Estimated by a model fitted to DFT

compound & method & remark & work of separation W_sep [J/m²] \\
\hline
TiRu(100) covered by HfGe2(001) & ML-predicted r2SCAN+rVV10 & - & 4.54 \\
Ta2AlC(0001) covered by Gd2BiO2(101) & ML-predicted r2SCAN+rVV10 & - & 2.63 \\
R-3m PtCoO2(01-12) on F-43m ScNiSb(110) & ML-predicted r2SCAN+rVV10 & this method failed a lab check: work of separation & 2.95 \\
Sc4C3(110) covered by SmRh(100) & ML-predicted r2SCAN+rVV10 & this method failed a lab check: work of separation & 3.3 \\
cubic ZrO2(111) covered by Ta2C(10-10) & ML-predicted r2SCAN+rVV10 & this method failed a lab check: work of separation & 2.37 \\
PdSb2(100) covered by Nb(100) & ML-predicted r2SCAN+rVV10 & - & 2.92 \\
Y3TaO7(010) covered by RbLaO2(10-14) & ML-predicted r2SCAN+rVV10 & - & 0.86 \\
Pm-3m ScPt(110) on P63/mmc Zr(10-10) & ML-predicted r2SCAN+rVV10 & - & 3.04 \\
LaInO3(100) covered by RbH(110) & ML-predicted r2SCAN+rVV10 & - & 0.93 \\
TmIn3(111) covered by MnPt(101) & ML-predicted r2SCAN+rVV10 & - & 2.57 \\
NaRhO2(10-14) covered by IrO2(100) & ML-predicted r2SCAN+rVV10 & this method failed a lab check: work of separation & 1.86 \\
NdB3O6(10-1) covered by ZnAl2O4(100) & ML-predicted r2SCAN+rVV10 & - & 1.83 \\
HoAs(100) covered by WN(10-12) & ML-predicted r2SCAN+rVV10 & - & 2.72 \\
P-3m1 PtTe2(0001) on P63/mmc LaSeF(10-12) & ML-predicted r2SCAN+rVV10 & this method failed a lab check: work of separation & 0.5 \\
BiF3(100) covered by CaBr2(100) & ML-predicted r2SCAN+rVV10 & - & 0.78 \\
Pm-3m Ba3SnO(110) on Pm-3m SrMnO3(100) & ML-predicted r2SCAN+rVV10 & this method failed a lab check: work of separation & 2 \\
I4/m Nb5Te4(100) on Fm-3m SrTe(100) & ML-predicted r2SCAN+rVV10 & this method failed a lab check: work of separation & 0.17 \\
MgGeP2(110) covered by CrB(111) & ML-predicted r2SCAN+rVV10 & this method failed a lab check: work of separation & 2.06 \\
Pm-3m NiAl(110) on P63/mmc MoS2(0001) & ML-predicted r2SCAN+rVV10 & this method failed a lab check: work of separation & 0.53 \\
KCl(100) covered by Ti8C5(0001) & ML-predicted r2SCAN+rVV10 & this method failed a lab check: work of separation & 0.48 \\
CoGe2(110) covered by Ir3Si(101) & ML-predicted r2SCAN+rVV10 & - & 3.87 \\
Na(110) covered by PtSb(10-11) & ML-predicted r2SCAN+rVV10 & - & 1.64 \\
Mo2GaC(10-12) covered by LaSn3(110) & ML-predicted r2SCAN+rVV10 & - & 2.11 \\
ZrGe(001) covered by TbZn(110) & ML-predicted r2SCAN+rVV10 & - & 2.32 \\
Fd-3m ZrW2(100) on P4/nmm ThOS(001) & ML-predicted r2SCAN+rVV10 & this method failed a lab check: work of separation & 2.28 \\
hexagonal BN(0001) covered by YGe(010) & ML-predicted r2SCAN+rVV10 & this method failed a lab check: work of separation & 0.34 \\
film of Ga(010) on Mo2N(101) (anti-anatase structure) & ML-predicted r2SCAN+rVV10 & this method has passed no lab check, and failed one on pairs that react & 2.7 \\
Fm-3m TiN(100) on Pm-3m SrTl(110) & ML-predicted r2SCAN+rVV10 & - & 1.05 \\
GaAs(100) covered by CaNb2O4(100) & ML-predicted r2SCAN+rVV10 & - & 1.29 \\
ScBO3(10-11) covered by LaZn5(0001) & ML-predicted r2SCAN+rVV10 & this method failed a lab check: work of separation & 0.89 \\
V2AlC(0001) covered by Ru(0001) & ML-predicted r2SCAN+rVV10 & - & 6.09 \\
Pm-3m Ti3AlN(110) on Pm-3m BaZrO3(110) & ML-predicted r2SCAN+rVV10 & this method failed a lab check: work of separation & 2.41 \\